Estimated by a model fitted to DFT

m-HfO2, arsenic–rhenium complex (As_O–Re_Hf) by ML-HSE06 → binding energy Eb for Fermi level at the host's own trapped hole's level (energy cost of separating the pair) -3.84 eV
cubic Y2O3, iodine–vacancy complex (I_O–V_O) by ML-predicted HSE06 → binding energy Eb for neutral defects (energy cost of separating the pair) 0.94 eV
cubic C (Fd-3m, cubic), carbon–fluorine complex (C_i–F_i) by estimated HSE06 (remark: shallow levels aren't counted) → (1+/0) charge transition level above the VBM 0.2 eV
HfSiO4 (I41/amd), Ag migration by the interstitial mechanism, zircon-type, charge -1 by ML-predicted r2SCAN → migration barrier 0.22 eV